formula  symmetry  method  result
AlGaCo  Cmcm  ML-DFT-r2SCAN  imaginary part of the dielectric constant due to interband transitions at 5 eV 15.1
La2Si3InGa4  I4/m  ML-DFT-r2SCAN  R(450 nm) 60.6 %